Ta5CrC3 (P3m1, No. 156) / ML-r2SCAN / shear modulus 146 GPa
BaAs2(P2O7)2 (C2/c, No. 15) / ML-r²SCAN+U / shear modulus 23 GPa
SrPd2Au10 (Pmmn, No. 59) / ML-r2SCAN / shear modulus 25 GPa
ordered Nb4Se0.5S4.5 (Cmmm, No. 65) / ML-r²SCAN+rVV10 / shear modulus 72 GPa
CaSc4Al6O16 (C2/m) / ML-r2SCAN / shear modulus 73 GPa
CeYAsO2 (I4mm, No. 107) / ML-r2SCAN / shear modulus 44 GPa
Ni2TaN3 (Fddd) / ML-r2SCAN / shear modulus 98 GPa
Hf8Tl2C7 (R-3m) / ML-r²SCAN+rVV10 / shear modulus 115 GPa
Hf2Co2Ir2InGa (P-4m2, No. 115) / ML-r2SCAN / shear modulus 79 GPa
La5SbS4 (Immm) / ML-r²SCAN+rVV10 / shear modulus 40 GPa
Sr6Zr2As2Te5 (R-3m, No. 166) / ML-r²SCAN+rVV10 / shear modulus 29 GPa
ScZr2Pt9 (P4/mmm, No. 123) / ML-r2SCAN / shear modulus 108 GPa
CaY2ZrN5 (Cmcm, No. 63) / ML-r2SCAN / shear modulus 71 GPa
Mn6Ni12N2O (P-3, No. 147) / ML-r2SCAN / shear modulus 76 GPa
La2Zr3IrGe4 (P-4m2) / ML-r2SCAN / shear modulus 45 GPa
Hf3ZrMo3SO16 (Cmmm, No. 65) / ML-r²SCAN+rVV10 / shear modulus 86 GPa
Li3ReSi6H14 (Cmc21, No. 36) / ML-r2SCAN / shear modulus 14 GPa
Ag2HgSnSeS3 (P1) / ML-r2SCAN / shear modulus 12 GPa
Al2RhO5 (Pnnm) / ML-r2SCAN / shear modulus 90 GPa
IrGe (P-3m1, No. 164) / ML-r2SCAN / shear modulus 58 GPa
YCu3Ge2 (Pm-3m, No. 221) / ML-r2SCAN / shear modulus 45 GPa
Rb5ZnBr2Cl5 (P-3m1, No. 164) / ML-r²SCAN+rVV10 / shear modulus 8 GPa
Y2PtCu (Pmc21, No. 26) / ML-r2SCAN / shear modulus 27 GPa
Pb2S (P4/nmm) / ML-r²SCAN+rVV10 / shear modulus 18 GPa